At the ML-r²SCAN+rVV10 with HSE06 band edges level, Fm-3m LaSe(100) on Fm-3m LiBr(100) (remark: this method failed a lab check) shows a φBn of 1.26 eV.

At the ML-r²SCAN+rVV10 with HSE06 band edges level, Pd(111) (Fm-3m) on a Sr4P2O(101) (I4/mmm) substrate (remark: this method failed a lab check) shows a φBn of 0.87 eV.